| formula | space group | theory | electron work function [eV] |
|---|---|---|---|
| orthorhombic La6Fe2Al(100) | Immm | ML-DFT-r2SCAN | 2.5 |